Neural-network predictions:

formula & symmetry & theory & spontaneous magnetization [T] \\
\hline
FePO2(OH)2 & P21/m & ML-r2SCAN+U & 0.005 \\